compound	space group	system	method	remark	result
amorphous 78ZrO2·22Nb2O5	-	-	ML-r²SCAN+rVV10	a learned potential made the glass	formation energy per atom (E_form) -3.35 eV per atom
Y3Ga3Co13Ni2	R-3	(0001) surface	ML-DFT-r2SCAN	-	work function 3.73 eV